Estimates, from a fitted model

Zr3H10PdN2Cl2O (ML-estimated band gap: 3.0 electron-volts)
The ML-estimated atomic volume of CsScBr3 [P63/mmc, hexagonal] is on the order of 32 Å³ per atom.